Estimates, from a fitted model

# ML-estimated bandgap [eV]; ML-estimated relative permittivity; ML-estimated elastic modulus [GPa]; ML-estimated melting point [K]; ML-estimated Debye temperature θ_D [kelvin]
PbO0.95I0.05, 2.48 25.1 42.1 1107 160
H7P0.2C3.8N3O3, 4.32 3.80 16.8 374 300
KSi2As3, 1.34 12.1 39.7 1083 236
Y4Ti(SO)4, 0.98 25.4 120 1933 384
Cs3Tl2Cl5, 4.46 13.2 17.5 706 124
Na2ZnSi2S6, 3.72 7.7 38.4 990 280
CsCuI3 (space group P63/mmc), 1.55 8.4 15.3 702 107
Ba8HfSi3Te12S4, 1.55 13.0 35.6 1399 161